Surrogate-model predictions

Crystal & Theory & Remark & Work of separation [J/m²] \\
\hline
TaN(112̄0) [P6̄2m]/orthorhombic SrCaGe(100) & surrogate r²SCAN+rVV10 & this method failed a lab check: work of separation & 1.44 \\
tetragonal Sn(100)/tetragonal Fe₂B(101) & surrogate r²SCAN+rVV10 & - & 2.53 \\